Machine-learning estimates, not calculations

ML-HSE06 gives a nitrogen interstitial paired with a lithium interstitial in diamond cubic Si (Fd-3m) a complex binding energy for (Li_{i}–N_{i})⁰ formed from Li_{i}⁺ + N_{i}⁻ (> 0 is attractive) of 1.37 eV. ML-estimated HSE06 gives a nickel interstitial paired with a nitrogen-for-oxygen substitution in ferroelectric orthorhombic HfO2 (remark: shallow levels aren't counted) a transition level ε(0/−) measured from the VBM of 3.55 eV. ML-predicted HSE06 gives an oxygen interstitial paired with a potassium interstitial in 4H-SiC (P63mc) (remark: shallow levels aren't counted) a transition level ε(+/−) measured from the VBM of 2.11 eV. surrogate HSE06 gives a lanthanum-for-magnesium substitution paired with an aluminum-for-magnesium substitution in MgO (Fm-3m) a complex binding energy for Fermi level at the conduction band minimum (> 0 is attractive) of 0.16 eV. ML-predicted HSE06 predicts that interstitial oxygen paired with a carbon-for-oxygen substitution in hexagonal La2O3 (P-3m1) has a complex binding energy for Fermi level in the middle of the gap (> 0 is attractive) of 3.35 eV. ML-estimated HSE06 predicts that a tin-for-aluminum substitution paired with a lutetium-for-aluminum substitution in 2H-AlN has a complex binding energy for (Lu_{Al}–Sn_{Al})⁺ formed from Lu_{Al}⁰ + Sn_{Al}⁺ (> 0 is attractive) of -0.03 eV. estimated HSE06 gives a manganese interstitial paired with a sulfur-for-oxygen substitution in beta-Ga2O3 (C2/m) a complex binding energy for (S_{O}–Mn_{i})⁺ formed from S_{O}⁰ + Mn_{i}⁺ (> 0 is attractive) of 0.04 eV. ML-estimated HSE06 predicts that Nb on Ga's site next to interstitial Co in wurtzite GaN (P63mc) (remark: shallow levels aren't counted) has a transition level ε(+/0) measured down from the CBM of 0.03 eV. estimated HSE06 gives a hydrogen interstitial paired with an yttrium-for-silicon substitution in alpha-quartz SiO2 (remark: shallow levels aren't counted) a transition level ε(0/2−) measured down from the CBM of 1.28 eV. ML-predicted HSE06 predicts that lutetium hopping between interstitial positions in zircon-type ZrSiO4 (I41/amd) (charge state +3) has a migration barrier of 0.97 eV. ML-HSE06 gives a carbon interstitial paired with a hafnium-for-aluminum substitution in alpha-Al2O3 (remark: shallow levels aren't counted) a transition level ε(+/0) measured from the VBM of 4.35 eV. ML-r2SCAN predicts that the iodine–vacancy pair moving on the silicon sublattice in fluorite-type CoSi2 (Fm-3m) has a migration barrier of 2.09 eV.